## a-Si15Te20Se65 (at.%)
an ML model of a learned potential results
mass density: 4.05 g/cm³

## a-(Al2O3)0.429(MgO)0.314(SiO2)0.257
an ML model of a learned potential results
mass density: 2.76 g/cm³